Estimates, from a fitted model

fwiw the ML-estimated cell parameter a of MnTl0.02Cu1.98SnS4 (No. 121) is 5.756 angstroms